Approximate values from a learned model for real and hypothetical materials (not first-principles results):

With ML-GGA-PBEsol, we obtain for Pt2Zr2GeS (P-4m2, #115) a formation energy of -1.1 eV/atom.